# A fitted model's guesses

ML-r2SCAN with HSE06 band edges run on rhenium diboride contact to InGaP2(001) (remark: this method failed a lab check) finished: Schottky barrier Φ_n = 0.73 eV
ML-r2SCAN with HSE06 band edges run on Ru2Si on GaAs(001) (remark: this method failed a lab check) finished: Schottky barrier Φ_n = 0.67 eV
ML-r2SCAN with HSE06 band edges run on Ti3Cu4 on 4H-SiC(0001) (remark: this method failed a lab check) finished: Schottky barrier Φ_n = 1.22 eV
ML-r2SCAN with HSE06 band edges run on Ta3Sb contact to germanium(100) (remark: this method failed a lab check) finished: Schottky barrier Φ_n = 0.60 eV
ML-r2SCAN with HSE06 band edges run on V2B3 on GaSb(110) (remark: this method failed a lab check) finished: Schottky barrier Φ_n = 0.24 eV
ML-r2SCAN with HSE06 band edges run on platinum dialuminide contact to 3C-SiC(100) (remark: this method failed a lab check) finished: Schottky barrier Φ_n = 0.72 eV
ML-r2SCAN with HSE06 band edges run on ZrAg contact to cadmium telluride (001) (remark: this method failed a lab check) finished: Schottky barrier Φ_n = 0.25 eV
ML-r2SCAN with HSE06 band edges run on NbAu2 contact to α-Ga2O3(0001) (remark: this method failed a lab check) finished: Schottky barrier Φ_n = 0.55 eV
ML-r2SCAN with HSE06 band edges run on tungsten diphosphide contact to SiGe(110) (remark: this method failed a lab check) finished: Schottky barrier Φ_n = 0.61 eV
ML-r2SCAN with HSE06 band edges run on ZrN on Si(001), with segregated B (remark: this method failed a lab check) finished: Schottky barrier Φ_n = 0.55 eV
ML-r2SCAN with HSE06 band edges run on Pd2Ga contact to indium phosphide (100) (remark: this method failed a lab check) finished: Schottky barrier Φ_n = 0.43 eV
ML-r2SCAN with HSE06 band edges run on PdSn4 contact to c-BN(001) (remark: this method failed a lab check) finished: Schottky barrier Φ_n = 3.27 eV
ML-r2SCAN with HSE06 band edges run on Ti3AlC2 on SiGe(001) (remark: this method failed a lab check) finished: Schottky barrier Φ_n = 0.55 eV
ML-r2SCAN with HSE06 band edges run on YCu2 contact to SiGe(110) (remark: this method failed a lab check) finished: Schottky barrier Φ_n = 0.56 eV
ML-r2SCAN with HSE06 band edges run on Nb3Te contact to zinc oxide (0001) (remark: this method failed a lab check) finished: Schottky barrier Φ_n = -0.56 eV
ML-r2SCAN with HSE06 band edges run on Mg3La contact to aluminum nitride (0001) (remark: this method failed a lab check) finished: Schottky barrier Φ_n = 2.52 eV